Estimates, from a fitted model

# ML-estimated fundamental band gap [electron volts]; ML-estimated thermal conductivity k [W/(m K)]; ML-estimated formation enthalpy [eV per atom]; ML-estimated tensile modulus [gigapascals]
LiFeO6 = 1.9 3.03 -0.80 38.1
CaTe3P = 1.6 1.16 -0.72 35.0
ScPd0.96Pt0.04Sb = 0.24 5.2 -1.13 126
In2ZnSe2O2 = 1.8 3.47 -1.24 66
ZrCl4O12 = 5.9 2.07 -0.56 31.7
Na2Hg3Se4 = 1.5 0.481 -0.57 33.6
Sr2.85Ca0.15SiO5 = 5.9 1.60 -3.34 115
Bi0.7Sc0.3SbS3 = 1.2 0.68 -0.56 49.7
Ba0.9Ca0.1ZnSnS4 = 2.9 0.99 -1.24 46.0
Ca3ZrGe3F22 = 8.3 2.16 -3.41 45.8
CsPbBr2.77Cl0.23 = 2.4 0.250 -1.43 19.2
Ba2.9Mn0.1Sb2S7 = 1.9 0.85 -1.38 41.8
SiGe2 = 1.0 50 -0.04 134
Eu3P6S6N8 = 2.8 4.03 -1.07 102
Nd2CdTe4 (I-43d, #220) = 1.2 0.95 -1.32 47.5
SnGe2H18C6Cl4 = 4.7 1.47 -0.25 13.3
KTa3Te1.4S0.6O12 = 4.0 1.76 -2.40 108
Cu2Zn0.6Cd0.4SnS4 = 1.4 2.87 -0.56 73
Pr3Tl3CdSi3Se13 = 2.1 0.50 -1.10 44.1
Rb5CeWBr12 = 2.3 0.53 -1.76 16.9
Cu1.9Co0.1O = 2.4 3.57 -0.62 31.2
Cs2Sn0.88In0.12I5.95 = 1.2 0.382 -1.07 13.0
CsCuPTe3 (Cmcm) = 1.1 0.79 -0.41 24.0
CaSrZnN2 = 1.9 3.38 -0.74 111
LiPPbS4 = 2.6 0.90 -0.69 35.7
Cu0.035Ag0.015As1.9Na2.9 = 1.1 1.20 -0.52 34.1
CuTl0.22Ga0.78Te2 = 1.1 2.45 -0.33 57
Nb2Pt3S8 = 1.2 4.94 -0.74 53
LiCoV2O7 = 1.6 2.53 -2.17 105
Zn0.88Cd0.12S = 3.4 5.9 -1.01 81
Cu0.85Li0.15CSNI0.01 = 3.5 2.14 0.08 34.4
Cs1.2Rb0.8Ga2S5 = 3.2 0.91 -1.16 30.5